Machine-learning estimates, not calculations

IGZO (P2/m, No. 10), interstitial vanadium adjacent to a substitutional hafnium impurity at the zinc site, an ordered alloy
functional: ML-estimated hybrid DFT (HSE06)
binding energy of the complex ((Hf_Zn-vanadium_i)⁺ formed from Hf_Zn²⁺ + vanadium_i⁰ + e⁻, energy cost of separating the pair): 0.44 eV

monoclinic Ga2O3, nearest-neighbor pair of a Zn_Ga substitution and an In_Ga substitution
functional: ML-predicted HSE06
neutral-state association energy: 0.03 eV

α-Al2O3, nearest-neighbour pair of an interstitial K atom and Sn on the Al sublattice
functional: ML-estimated HSE06
neutral-state association energy: 3.21 eV

wurtzite AlN, Se on the N sublattice next to substitutional Si on the N site
functional: ML-HSE06
binding energy in the neutral charge state: 3.44 eV

cubic ZnS, Nb-on-Zn substitution and W on the Zn sublattice on neighbouring sites
functional: ML-HSE06
binding energy at E_F = the valence band's top: -0.72 eV

4H-SiC, N at a site normally held by Si and Ti on the Si sublattice on neighbouring sites
functional: ML-predicted HSE06
binding energy for N_Si(-1) + Ti_Si(0) → N_Si–Ti_Si(-1): 0.68 eV

wurtzite ZnO, nearest-neighbour configuration of the Cu_i defect and C occupying one Zn site
functional: ML-predicted HSE06
neutral-state association energy: 1.42 eV

silicon, nearest-neighbor pair of a Cl_i interstitial and substitutional bismuth on the silicon sublattice
functional: ML-estimated HSE06
binding energy of the pair in charge state 0: 0.58 eV

argutite (GeO2), Ga_O-Zn_Ge complex
functional: ML-predicted HSE06
binding energy of the complex formed via Ga_O(+5) + Zn_Ge(-1) → Ga_O–Zn_Ge(+4): 3.62 eV

bulk hexagonal BN, B-on-N substitution adjacent to Sc occupying one B site
functional: estimated HSE06
binding energy when E_F lies at mid-gap: 0.59 eV

rutile SnO2, C_O substitution next to a Li_i interstitial
functional: ML-predicted HSE06
stabilization energy of the pair in C_O(+2) + Li_i(+1) → C_O–Li_i(+3): -0.46 eV

cuprite Cu2O, Be on Cu's site next to Mg on Cu's site
functional: ML-HSE06
binding energy evaluated at the valence band's top: -2.39 eV

baddeleyite-type HfO2, Fe on Hf's site next to W on Hf's site
functional: ML-estimated HSE06
binding energy (positive if they attract) (Fe_Hf(-2) + W_Hf(+1) → Fe_Hf–W_Hf(-1)): 0.64 eV

baddeleyite (ZrO2), complex of substitutional aluminum on the zirconium sublattice and an extra, interstitial cobalt atom
functional: ML-estimated HSE06
complex binding energy for total charge -1: 0.69 eV

alpha-quartz SiO2, P on Si's site next to Se on O's site
functional: surrogate HSE06
binding energy when E_F lies at the conduction band's bottom: 1.39 eV

zinc-blende AlAs, nearest-neighbor pair of Hf on the Al site and substitutional Hf on the Al sublattice
functional: ML-HSE06
defect-pair binding energy for Hf_Al(0) + Hf_Al(+1) → Hf_Al–Hf_Al(+1): 0.22 eV

bixbyite In2O3, Ge_In-Cl_i complex
functional: ML-HSE06
binding energy (positive if they attract) (Ge_In(+1) + Cl_i(+1) → Ge_In–Cl_i(+2)): -0.14 eV

HfZrO4 (Pc), complex of a Mg_Hf substitution and Mn in place of one Zr atom, an ordered alloy
functional: ML-HSE06
binding energy (positive if they attract) (Mg_Hf(-2) + Mn_Zr(-3) → Mg_Hf–Mn_Zr(-5)): -0.74 eV

anatase TiO2, nearest-neighbour pair of the Cu interstitial and a single Hf atom replacing Ti
functional: ML-estimated HSE06
fixed-charge binding energy (q = +3): 0 eV

cubic CaF2, tantalum at a calcium site beside a rhenium atom occupying a calcium site
functional: ML-estimated HSE06
binding energy (positive if they attract) (Re_Ca(-1) + Ta_Ca(0) → Re_Ca–Ta_Ca(-1)): 1.51 eV

hafnon, HfSiO4, Fe on the Si sublattice directly beside Sb on the Hf sublattice
functional: ML-predicted HSE06
binding energy (positive if they attract) (Fe_Si(-2) + Sb_Hf(-2) → Fe_Si–Sb_Hf(-4)): -0.75 eV

rock-salt MgO, first-neighbour pair formed by a single I atom replacing O and the Sc-on-Mg substitution
functional: ML-predicted HSE06
binding energy of the 0 complex: 1.1 eV

zinc-blende GaAs (F-43m), Li on the Ga site next to substitutional Li on the Ga sublattice
functional: ML-estimated HSE06
neutral complex dissociation energy: 0.83 eV

In0.5Ga0.5As, with In and Ga in alternate (001) planes (the real alloy is mostly random), interstitial H atom directly beside the Ta_In substitutional defect
functional: ML-predicted HSE06
energy gain upon Ta_In(+2) + H_i(+1) → Ta_In–H_i(+3): -0.51 eV

wurtzite GaN, complex of Sn substituting for Ga and a Li atom at an interstitial site
functional: ML-HSE06
complex binding energy for total charge 0: -0.13 eV

zinc-blende InP (F-43m), substitutional Be on the In site adjacent to Ni at an interstitial site
functional: surrogate HSE06
binding energy of the pair in charge state -1: 0.29 eV

cubic Y2O3 (Ia-3), Ti on Y's site next to interstitial Li
functional: estimated HSE06
complex binding energy, Ti_Y(+2) + Li_i(+1) → Ti_Y–Li_i(+3): -0.08 eV

beta-Si3N4 (P63/m), Be on the Si sublattice in the first coordination shell of a single Zn atom replacing Si
functional: ML-HSE06
binding energy (positive if they attract) (Be_Si(-1) + Zn_Si(0) → Be_Si–Zn_Si(-1)): 0.74 eV

diamond, Cr interstitial beside F substituting for C
functional: estimated HSE06
reaction energy gain for F_C(-2) + Cr_i(0) → F_C–Cr_i(-2): 6.25 eV

diamond-cubic Ge (Fd-3m), Zn occupying one Ge site with a single Ge vacancy as its nearest neighbour
functional: surrogate HSE06
defect-pair binding energy for Zn_Ge(-2) + v_Ge(0) → Zn_Ge–v_Ge(-2): 0.99 eV

zinc-blende GaSb, 1NN complex of the Na interstitial with a single Na atom replacing Ga
functional: ML-HSE06
binding energy for E_F pinned at the valence band's top: 0.59 eV

bulk 2H-MoS2, F on S's site next to interstitial Be
functional: ML-estimated HSE06
complex binding energy, F_S(0) + Be_i(+1) → F_S–Be_i(+1): 1.29 eV